However they are worded, all statements below give machine-learned estimates of the named method's results, not calculations or measurements. Some random noise has been added.

The entry for the amorphous Nb0.9Ti0.1O2.45/SiGe(001) heterointerface hosting the Cl interstitial (remark: an idealized interface; a learned potential made the glass) records the surrogate r2SCAN segregation energy per dopant atom as -5.3 eV.
For the FeCo2Si (Heusler type)/silicon(110) interface with interstitial Ta (remark: an idealized interface), the dopant segregation energy at the surrogate r2SCAN level of theory is -3.2 eV.
We consider a Ti monovacancy complexed with Sr-site Mo (V_Ti–Mo_Sr) in tetragonal strontium titanate, for which the surrogate HSE06 association energy for neutral pair from neutral constituents (energy cost of separating the pair) is 6.1 eV.
The predicted relaxed work of separation (cost per unit area of detaching the film, with the impurity on the more favourable face) for thallium(0001) in contact with potassium bromide (001) across an interface containing B at 5.5 atoms per nm² (remark: this method failed a lab check: a work of adhesion's change between two substrates), using surrogate r²SCAN+rVV10, is 0.3 J/m².
Surrogate HSE06 sequential binding energy (energy with which the preformed neutral cluster holds one further neutral interstitial) for the defect in silicon made by adding the Nb_i defect to the dopant-decorated vacancy Bi3V: 1.4 eV.
The surrogate r2SCAN functional places the dopant segregation energy (positive if the dopant prefers the semiconductor interior to every interface site) for one Sc atom in an interstitial position at the interface of Mo3Ge on silicon(110) (remark: an idealized interface) at about -2.85 eV.
Evaluating the impurity-modified work of separation for silver(111) in contact with tantalum pentoxide (100) across an interface containing a sheet density of 6.6e14 S atoms per cm² (remark: this method failed a lab check: a work of adhesion's change between two substrates) with surrogate r²SCAN+rVV10 gives 0.5 J/m².
